Q: What does ML-r2SCAN+rVV10 give for amorphous Sn22Se78 (remark: a learned potential made the glass)?
A: The E is 16.7 GPa.

Task: estimate the ML-r2SCAN+rVV10 result for a-AsSbTe (atomic ratio As:Sb:Te = 8:5:87) (remark: a learned potential made the glass).
Answer: E 19.3 GPa

Q: What does ML-r2SCAN+rVV10 give for a-Al–Hf–O (23.9 at.% Al, 13.4 at.% Hf and 62.7 at.% O) (remark: a learned potential made the glass)?
A: The E is 156 GPa.

Q: What does ML-r2SCAN+rVV10 give for a-ZrSbTeSe (atomic ratio Zr:Sb:Te:Se = 41:32:16:11) (remark: a learned potential made the glass)?
A: The E is 57 GPa.

Task: estimate the ML-r²SCAN result for TaNiB amorphous alloy (atomic ratio Ta:Ni:B = 61:26:13) (remark: a learned potential made the glass; the modulus is about 15% above a fully relaxed glass's).
Answer: E 164 GPa

Task: estimate the ML-r2SCAN+rVV10 result for amorphous Ge22Sb6Se46Te26 (remark: a learned potential made the glass).
Answer: E 16.7 GPa

Task: estimate the ML-r2SCAN+rVV10 result for a-Si–P–Ti–O (19.5 at.% Si, 8.6 at.% P, 3.8 at.% Ti and 68.1 at.% O) (remark: a learned potential made the glass).
Answer: E 61 GPa

Task: estimate the ML-r2SCAN+rVV10 result for amorphous Se37W36Bi15B12 oxide (remark: a learned potential made the glass).
Answer: E 36.7 GPa

Task: estimate the ML-r2SCAN+rVV10 result for a-TaSiTeS (atomic ratio Ta:Si:Te:S = 29:18:31:22) (remark: a learned potential made the glass).
Answer: E 43.0 GPa

Task: estimate the ML-r²SCAN result for GaLaFe amorphous alloy (atomic ratio Ga:La:Fe = 56:27:17) (remark: a learned potential made the glass; the modulus is about 15% above a fully relaxed glass's).
Answer: E 61 GPa

Q: What does ML-r2SCAN+rVV10 give for a-Ta–Hf–Si–O (14 at.% Ta, 12.4 at.% Hf, 4.7 at.% Si and 69 at.% O) (remark: a learned potential made the glass)?
A: The E is 101 GPa.

Q: What does ML-r2SCAN+rVV10 give for amorphous Hf70Ni30 oxide (remark: a learned potential made the glass)?
A: The E is 142 GPa.

Task: estimate the ML-r2SCAN+rVV10 result for a-Hf–Lu–Al–O (19.8 at.% Hf, 10.8 at.% Lu, 5.4 at.% Al and 64 at.% O) (remark: a learned potential made the glass).
Answer: E 140 GPa

Q: What does ML-r2SCAN+rVV10 give for a-GeAsSeS (atomic ratio Ge:As:Se:S = 31:17:6:46) (remark: a learned potential made the glass)?
A: The E is 23.7 GPa.

Q: What does ML-r²SCAN give for amorphous Mo57N33Te10 (remark: a learned potential made the glass; the modulus is about 15% above a fully relaxed glass's)?
A: The E is 149 GPa.

Q: What does ML-r2SCAN+rVV10 give for a-Zr–Al–O (23 at.% Zr, 12.4 at.% Al and 64.6 at.% O) (remark: a learned potential made the glass)?
A: The E is 144 GPa.

Q: What does ML-r2SCAN+rVV10 give for a-Si–B–O–N (33.9 at.% Si, 6 at.% B, 27.1 at.% O and 33.1 at.% N) (remark: a learned potential made the glass)?
A: The E is 159 GPa.

Q: What does ML-r2SCAN+rVV10 give for a-In–Zn–Si–W–O (12 at.% In, 10.9 at.% Zn, 10.1 at.% Si, 4.5 at.% W and 62.5 at.% O) (remark: a learned potential made the glass)?
A: The E is 81 GPa.

Q: What does ML-r2SCAN+rVV10 give for amorphous As15Bi85 (remark: a learned potential made the glass)?
A: The E is 27.9 GPa.

Task: estimate the ML-r2SCAN+rVV10 result for a-InSiSbSe (atomic ratio In:Si:Sb:Se = 6:17:32:45) (remark: a learned potential made the glass).
Answer: E 22.1 GPa

Q: What does ML-r2SCAN+rVV10 give for a-In–Si–Sn–Ga–O (20.5 at.% In, 10.4 at.% Si, 3 at.% Sn, 3.4 at.% Ga and 62.7 at.% O) (remark: a learned potential made the glass)?
A: The E is 96 GPa.

Q: What does ML-r2SCAN+rVV10 give for amorphous Zn47P26N17Zr10 oxide (remark: a learned potential made the glass)?
A: The E is 75 GPa.

Q: What does ML-r2SCAN+rVV10 give for a-GaTeSe (atomic ratio Ga:Te:Se = 14:55:31) (remark: a learned potential made the glass)?
A: The E is 20.9 GPa.

Q: What does ML-r²SCAN give for FeSiB amorphous alloy (atomic ratio Fe:Si:B = 88:3:9) (remark: a learned potential made the glass; the modulus is about 15% above a fully relaxed glass's)?
A: The E is 154 GPa.